Estimates, from a fitted model

# ML-estimated Debye temperature [K]; ML-estimated coefficient of thermal conductivity [W/m·K]
YGa2Ni2 | 280 25.6
As0.902Zr0.0285Hf0.0855Al0.984 | 350 6.6
AlGe2Rh3 | 390 17.9
Ba0.89Ir3.8N0.2P12 | 400 6.8
Mg5Ag0.75Hg2.25 | 230 33.3
Ge3Al | 330 27.0
La2Cl5 | 230 0.95
Ni0.2Mg0.8Sb2O6 | 580 18.1
KAl2Rh | 250 31.3
Dy2Hf3Ge4 | 300 9.7
K3InSe3 | 170 0.93
LaNiB3 | 560 24.1
SrCe2Cu | 140 4.93
Mg2P0.72Ir4.5Ni0.5B2 | 340 20.5
HfSbRu | 250 10.4
Pd5P2 | 230 13.9
InBi2 | 110 8.3
MgLa2 | 170 8.5
Sc2.49Ni2Sn0.51 | 330 18.6
BaLu2Fe12Ge18 | 400 2.70
CrAgTe2 | 140 0.64
ErGa5Co | 370 36.6
Ti2.64V0.02B2Pd5 | 310 10.4
CsNi2Pd2 | 190 16.7